{"formula": "film of RbLaS₂(101̄1) on Si(110)", "xc": "ML-r²SCAN+rVV10", "remark": "this method failed a lab check", "ideal work of separation [J/m²]": 0.89}
{"formula": "film of Mo₃B₂(100) on GaAs(110)", "xc": "ML-r²SCAN+rVV10", "remark": "this method failed a lab check", "ideal work of separation [J/m²]": 2.79}
{"formula": "Pm-3m HfRu(110) on F-43m LuNiSb(110)", "xc": "ML-r²SCAN+rVV10", "remark": "this method failed a lab check", "ideal work of separation [J/m²]": 3.33}
{"formula": "film of GaP(110) on Ba₃P₄(100)", "xc": "ML-r²SCAN+rVV10", "remark": "this method failed a lab check", "ideal work of separation [J/m²]": 0.81}
{"formula": "film of CrB(010) on ThNi₂(101̄0)", "xc": "ML-r²SCAN+rVV10", "remark": "this method failed a lab check", "ideal work of separation [J/m²]": 5.07}
{"formula": "film of RhTe(101̄0) on rhombohedral CuAlO₂(011̄2)", "xc": "ML-r²SCAN+rVV10", "remark": "this method failed a lab check", "ideal work of separation [J/m²]": 0.50}
{"formula": "film of ZnSiO₃(110) on Pb(111)", "xc": "ML-r²SCAN+rVV10", "remark": "this method failed a lab check", "ideal work of separation [J/m²]": 0.71}
{"formula": "film of PdSe(001) on MgF₂(101)", "xc": "ML-r²SCAN+rVV10", "remark": "this method failed a lab check", "ideal work of separation [J/m²]": 0.40}
{"formula": "film of ZnSe(110) on PbS(100)", "xc": "ML-r²SCAN+rVV10", "remark": "this method failed a lab check", "ideal work of separation [J/m²]": 0.37}
{"formula": "film of BiFeO₃(112̄0) on CdO(100)", "xc": "ML-r²SCAN+rVV10", "remark": "this method failed a lab check", "ideal work of separation [J/m²]": 1.23}
{"formula": "film of Te(101̄0) on Si(110)", "xc": "ML-r²SCAN+rVV10", "remark": "this method failed a lab check", "ideal work of separation [J/m²]": 1.39}
{"formula": "film of Sr₂Nb₅O₉(001) on GeF₂(100)", "xc": "ML-r²SCAN+rVV10", "remark": "this method failed a lab check", "ideal work of separation [J/m²]": 1.18}
{"formula": "film of La₂Sn₂O₇(100) on Zn₂PN₃(100)", "xc": "ML-r²SCAN+rVV10", "remark": "this method failed a lab check", "ideal work of separation [J/m²]": 1.66}
{"formula": "film of Au(111) on Nb₅N₆(0001)", "xc": "ML-r²SCAN+rVV10", "remark": "this method failed a lab check", "ideal work of separation [J/m²]": 2.27}
{"formula": "film of CuSe₂(010) on BaAgSb(0001), fit 2", "xc": "ML-r²SCAN+rVV10", "remark": "this method failed a lab check", "ideal work of separation [J/m²]": 0.95}
{"formula": "film of LiF(100) on MgSb₂O₆(100)", "xc": "ML-r²SCAN+rVV10", "remark": "this method failed a lab check", "ideal work of separation [J/m²]": 0.60}